Surrogate-model predictions

With ML-estimated r2SCAN+rVV10, we obtain for the YNi2(111)/TaB2(10-11) interface a separation work of 3.31 J m-2.

With ML-estimated r2SCAN+rVV10, we obtain for Fd-3m Bi2Ru2O7(100) on I-42d SiO2(110) (remark: this method failed a lab check: work of separation) a separation work of 2.47 J m-2.

With ML-estimated r2SCAN+rVV10, we obtain for a CuPd(110)/ZrSiO4(101) stack (remark: this method failed a lab check: a work of adhesion's change between two substrates) an ideal work of separation (W_sep) of 1.3 J m-2.

Calculations on the RuB2(100)/Li2S(111) interface with ML-estimated r2SCAN+rVV10 (remark: this method failed a lab check: work of separation) yield a separation work of 0.83 J m-2.

Calculations on Pnma PdGe(101) on I4/mcm W2B(101) with ML-estimated r2SCAN+rVV10 yield a separation work of 3.67 J m-2.

Calculations on the ScTe(10-10)/Zr2Si(101) interface with ML-estimated r2SCAN+rVV10 yield a separation work of 1.17 J m-2.

With ML-estimated r2SCAN+rVV10, we obtain for a RuAl(110)/Ta2C(01−11) stack (remark: this method has passed no lab check, and failed one on pairs that react) an ideal work of separation (W_sep) of 4.34 J m-2.

With ML-estimated r2SCAN+rVV10, we obtain for the Ge(111)/SrMoO4(101) interface a separation work of 0.56 J m-2.

Calculations on the NbPd3(001)/CuGaS2(110) interface with ML-estimated r2SCAN+rVV10 (remark: this method failed a lab check: work of separation) yield a separation work of 2.27 J m-2.

With ML-estimated r2SCAN+rVV10, we obtain for the TiH2(101)/Nb(111) interface a separation work of 2.82 J m-2.

With ML-estimated r2SCAN+rVV10, we obtain for the Cs2PtCl6(110)/Y2Ti2O7(110) interface a separation work of 0.32 J m-2.

Calculations on a K(110)/MoSi2(101) stack with ML-estimated r2SCAN+rVV10 (remark: this method has passed no lab check, and failed one on pairs that react) yield an ideal work of separation (W_sep) of 1.19 J m-2.

Calculations on the Ir2Si(001)/Cu3Al(021) interface with ML-estimated r2SCAN+rVV10 yield a separation work of 4.01 J m-2.

With ML-estimated r2SCAN+rVV10, we obtain for the RbNdO2(10-14)/CaAl4O7(110) interface a separation work of 1.68 J m-2.

With ML-estimated r2SCAN+rVV10, we obtain for the Pb(100)/MnTe(0001) interface (remark: this method failed a lab check: work of separation) a separation work of 0.56 J m-2.

With ML-estimated r2SCAN+rVV10, we obtain for the AuZn(110)/Rh(100) interface a separation work of 4.29 J m-2.